These calculated values have been blurred a little, so none is exact

compound	symmetry	system	theory	remark	result
ZrHfO$_4$	Pc	Ta-O pair ($\mathrm{Ta_{Hf}}$–$\mathrm{O_{i}}$), modeled as an ordered alloy	approximate HSE06	the host may rearrange around Ta_Hf–O_i(-3)	transition level above valence band (-2/-3) 5.5 eV
m-HfO$_2$	-	La-N pair ($\mathrm{La_{Hf}}$–$\mathrm{N_{O}}$)	approximate HSE06	La_Hf–N_O(+4) may not be converged; the host may rearrange around La_Hf–N_O(+3); the host may rearrange around La_Hf–N_O(+4)	transition level above valence band (+4/+3) 0.18 eV
monoclinic ZrO$_2$	-	Si-Si pair ($\mathrm{Si_{Zr}}$–$\mathrm{Si_{Zr}}$)	approximate HSE06	some electrons of Si_Zr–Si_Zr(-2) may be the host's own; some electrons of Si_Zr(-2) may be the host's own	binding energy (positive if they attract) (Fermi level at the conduction band's bottom) 0.16 eV
C	Fd-3m	Si on C's site next to Sn on C's site	approximate HSE06	Si_C–Sn_C(-2) may not be converged	binding energy (positive if they attract) (Si_C(0) + Sn_C(0) + 2 e⁻ → Si_C–Sn_C(-2)) -1.77 eV
GaN	-	Ca-P pair ($\mathrm{Ca_{Ga}}$–$\mathrm{P_{N}}$)	approximate HSE06	Ca_Ga–P_N can rearrange into a lower defect	transition level above valence band (0/-1) 1.2 eV
4H-SiC	P63mc	Al on Si's site next to Al on Si's site	approximate HSE06	-	binding energy (positive if they attract) (Al_Si(0) + Al_Si(0) → Al_Si–Al_Si(0)) -0.1 eV
rhombohedral LaAlO3	R-3c	Mg on Al's site	approximate HSE06	-	transition level above valence band (+2/+1) -0.34 eV
α-quartz SiO2	P3221	P on Si's site next to Zr on Si's site	approximate HSE06	-	binding energy (positive if they attract) (Fermi level at the valence band's top) 0.31 eV
AlN	-	Zn-Zn pair ($\mathrm{Zn_{Al}}$–$\mathrm{Zn_{Al}}$)	approximate HSE06	-	binding energy (positive if they attract) (Zn_Al(0) + Zn_Al(0) → Zn_Al–Zn_Al(0)) 0.15 eV
rutile GeO$_2$	P4$_2$/mnm	Ga-Si pair ($\mathrm{Ga_{Ge}}$–$\mathrm{Si_{Ge}}$)	approximate HSE06	-	binding energy (positive if they attract) (between neutral defects) 0.19 eV
bixbyite In$_2$O$_3$	-	Ti-O pair ($\mathrm{Ti_{In}}$–$\mathrm{O_{i}}$)	approximate HSE06	-	binding energy (positive if they attract) (Ti_In(+1) + O_i(-2) → Ti_In–O_i(-1)) 1.04 eV
α-Al$_2$O$_3$	-	F-Y pair ($\mathrm{F_{O}}$–$\mathrm{Y_{Al}}$)	approximate HSE06	some electrons of F_O–Y_Al(-2) may be the host's own	transition level above valence band (-1/-2) 7.55 eV
Si	-	Ge-N pair ($\mathrm{Ge_{Si}}$–$\mathrm{N_{i}}$)	approximate HSE06	-	binding energy (positive if they attract) (Ge_Si(0) + N_i(+1) → Ge_Si–N_i(+1)) 0.45 eV
hexagonal BN	-	Al-C pair ($\mathrm{Al_{B}}$–$\mathrm{C_{B}}$)	approximate HSE06	-	binding energy (positive if they attract) (Al_B(0) + C_B(0) → Al_B–C_B(0)) 0.33 eV
CaF2	Fm-3m	Na on Ca's site	approximate HSE06	-	transition level above valence band (+1/0) 0.65 eV
GaAs	-	Si-vacancy pair ($\mathrm{Si_{Ga}}$–$\mathrm{V_{As}}$)	approximate HSE06	Si_Ga–v_As can rearrange into a lower defect; v_As can rearrange into a lower defect	binding energy (positive if they attract) (Si_Ga(+1) + v_As(-1) → Si_Ga–v_As(0)) 1.01 eV
2H-WSe$_2$	P6$_3$/mmc	Mo-H pair ($\mathrm{Mo_{W}}$–$\mathrm{H_{i}}$)	approximate HSE06	-	binding energy (positive if they attract) (between neutral defects) 0.37 eV
ZrSiO4	I41/amd	La on Zr's site next to N on O's site	approximate HSE06	-	binding energy (positive if they attract) (La_Zr(-1) + N_O(+1) → La_Zr–N_O(0)) 0.53 eV
beta-Si3N4	P63/m	P on Si's site next to interstitial H	approximate HSE06	-	binding energy (positive if they attract) (P_Si(+1) + H_i(+1) → P_Si–H_i(+2)) -0.45 eV
hexagonal La$_2$O$_3$	P$\bar{3}$m1	Al-H pair ($\mathrm{Al_{La}}$–$\mathrm{H_{i}}$)	approximate HSE06	-	binding energy (positive if they attract) (between neutral defects) 0.93 eV
rhombohedral YOF	-	$\mathrm{P_{i}}$ diffusion, charge state +5	approximate r2SCAN	r2SCAN's barrier changed by -0.77 eV from the smaller supercell to the larger, so it may not be converged in the cell's size; In r2SCAN another form that isn't compact lies up to 0.1 eV below the one that the barrier counts from; In r2SCAN the search met a form with two or more host atoms on other elements' sites, 4.0 eV under the path's top; The r2SCAN search in 96 sites also met a path whose top is at only about 1.8 eV; The lowest form's or the saddle's largest moves, in the smaller cell and then in HSE06, add up to over 0.8 Å, so HSE06's value is less sure	migration barrier (within the (0 0 1) plane) 2.83 eV
rhombohedral TaLiO$_3$	-	$\mathrm{Sb_{i}}$ diffusion, charge state +3	approximate r2SCAN	-	migration barrier (within the (0 0 1) plane) 4.77 eV
C-type Y$_2$O$_3$	-	N-Si pair ($\mathrm{N_{O}}$–$\mathrm{Si_{Y}}$)	approximate HSE06	-	binding energy (positive if they attract) (N_O(+1) + Si_Y(+1) → N_O–Si_Y(+2)) 1.66 eV